Surrogate-model predictions

crystal & theory & remark & work of separation [J/m²] \\
\hline
I4/mmm protactinium (101)/P2_1/m molybdenum ditelluride (001) & ML-r²SCAN+rVV10 & - & 2 \\
Pm-3m Ti3AlN (110)/F-43m gallium arsenide (110) & ML-r²SCAN+rVV10 & this method failed a lab check: work of separation & 3.3 \\
P6_3/mmc PtSn (10-10)/P6_3/mmc manganese telluride (0001) & ML-r²SCAN+rVV10 & this method failed a lab check: work of separation & 0.9 \\
film of zinc (0001) on zinc tungstate (010) & ML-r²SCAN+rVV10 & this method failed a lab check: a work of adhesion's change between two substrates & 0.4 \\